Machine-learning estimates for materials that may not exist (not first-principles results)

| Crystal | Space group | Functional | Real refractive index (589 nm) |
|---|---|---|---|
| monoclinic CuBa(GeO₃)₂ | C2/m | ML-r²SCAN shifted to the HSE06 gap | 1.8 |
| RbTlMn3Te4 | Pbam | ML-r²SCAN+rVV10 shifted to the HSE06 gap | 3.2 |